A fitted model's guesses for possibly hypothetical materials (not simulated directly).

Calculations on orthorhombic FrAgCu2I4 [I222] with ML-r2SCAN+rVV10 yield a hole effective mass m_p* of 1.47 m_e.
Calculations on trigonal Sr2TiTa2WO12 [P3] with ML-HSE06 yield an optical dielectric constant of 3.72.
With ML-r2SCAN with HSE06's shift, we obtain for melt-quenched amorphous aluminum lanthanum oxynitride (La/(Al+La) = 0.1, N/(N+O) = 0.6) (remark: a learned potential made the glass; this method failed a lab check) a predicted optical gap E_opt from Tauc extrapolation of 4.24 eV.
Calculations on rhombohedral Be3O2 [R-3c] with ML-r2SCAN yield a predicted VBM–CBM gap of 0.00 eV.
With ML-r2SCAN, we obtain for melt-quenched amorphous Ge0.33Te0.31As0.2S0.16 (remark: a learned potential made the glass) a static relative permittivity of 19.4.
Calculations on trigonal Zr12As4C9Bi6(0001) [P-3] with ML-r2SCAN yield an adsorption energy E_ads of F at the r2SCAN level of 0.44 eV.
With ML-r2SCAN+rVV10, we obtain for trigonal HfTe2(0001) on top of cubic Laves phase YPt2(111), fit 3 (remark: this method failed a lab check) an ideal work of separation (W_sep) of 1.42 J/m2.
Calculations on tetragonal CdZn4O5 [I4/mmm] with ML-r2SCAN+U and HSE06 yield an optical dielectric constant of 4.61.
With ML-r2SCAN, we obtain for rhombohedral Gd16Bi15GaO48 [R3] a shear elastic modulus of 34.3 GPa.
With ML-r2SCAN+U, we obtain for monoclinic Cr2SnSeO8 [C2/c] a predicted VBM–CBM gap of 1.33 eV.
Calculations on I41/amd TiO2(112) on I4/mmm BaO2(001) with ML-r2SCAN+rVV10 (remark: this method failed a lab check) yield an ideal work of separation (W_sep) of 0.46 J/m2.
Calculations on orthorhombic Ba10TaP4HSe2O4 [Cmc21] with ML-r2SCAN yield a κ_L (avg., isotopically pure, 300 K, r2SCAN-BTE) of 1.11 W/m·K.
With ML-r2SCAN, we obtain for a-Co0.78Zr0.16P0.06 (remark: a learned potential made the glass; the modulus is about 15% above a fully relaxed glass's) an elastic modulus of 143 GPa.
With ML-r2SCAN, we obtain for orthorhombic MgAg3Te2 [Cmcm] an intraband plasma frequency of 2.48 eV.
Calculations on amorphous Ta0.8Zr0.2O2.4 on monolayer WSe2 with ML-r2SCAN with hybrid band edges (remark: a learned potential made the glass; this method failed a lab check) yield a conduction band step from WSe2 to Ta0.8Zr0.2O2.4 of 0.36 eV.
With ML-HSE06, we obtain for monoclinic Na9SrCo3Sb2TeO17 [C2/m] a predicted VBM–CBM gap of 3.29 eV.
Calculations on triclinic Zn3SnB6F28 [P-1] with ML-r2SCAN yield a hole effective mass m_p* of 28.4 m_e.
Calculations on defect chalcopyrite ZnIn2Te4(100) covered by α-Ta(110), fit 3 with ML-r2SCAN+rVV10 with HSE06 band edges (remark: this method failed a lab check) yield an n-type barrier height of 0.88 eV.
With an ML model of a dielectric-dependent hybrid + SOC, we obtain for the BaTiO3/BaZrO3 heterojunction, strained to Ba0.5Ca0.5ZrO3 (001) (remark: this method failed a lab check) a valence band step from BaZrO3 to BaTiO3 of 0.72 eV.
With ML-r2SCAN+rVV10, we obtain for a neutral Sn vacancy in Y2Ag2AuSn [P3m1] (Sn-rich) a formation energy of 2.82 eV.
Calculations on orthorhombic Mn2Cd2Sn2Te3S3 [Pnma] with ML-HSE06 yield a predicted VBM–CBM gap of 1.61 eV.
With ML-r2SCAN, we obtain for hexagonal Hf2Cu17 [P63/mmc] a formation energy per atom of -0.05 eV atom⁻¹.
Calculations on trigonal Hf6CRh2(10-12) [P-31m] with ML-r2SCAN yield a surface energy per unit area of 1.97 J/m2.
With ML-r2SCAN, we obtain for tetragonal Ta4Ti4GaN9(001) [P4mm] an electron work function of 3.48 eV.
Calculations on amorphous Ge25Ga14Te50Se11 with ML-r2SCAN+D3 (remark: a learned potential made the glass) yield a predicted band gap E_g excluding band-tail states of 1.08 eV.
With ML-r2SCAN+rVV10, we obtain for Cc Cu2SiSe3(010) on R-3c LaAlO3(11-20) (remark: this method failed a lab check) an ideal work of separation (W_sep) of 1.48 J/m2.
Calculations on ScNbTe5 [P21/m] with ML-HSE06 yield a predicted VBM–CBM gap of 0.00 eV.
Calculations on the 1L-MoSi2N4/Td-MoTe2 interface with ML-r2SCAN+rVV10 with HSE06 band edges (remark: this method failed a lab check) yield an n-type barrier height of 1.03 eV.
With ML-r2SCAN+rVV10, we obtain for triclinic C7H8BrNO2S [P-1] a formation energy per atom of -0.20 eV atom⁻¹.
With ML-r2SCAN+rVV10, we obtain for rhombohedral KTl2SbI6(0001) [R3] (from the bulk band edges) an IP of 5.79 eV.
Calculations on S dissolved in W at 800 K with ML-r2SCAN yield a free energy of solute segregation to grain boundaries of -2.89 eV.
Calculations on rhombohedral AcMo(BO3)2 [R-3] with ML-r2SCAN+U yield an incompressibility of 138 GPa.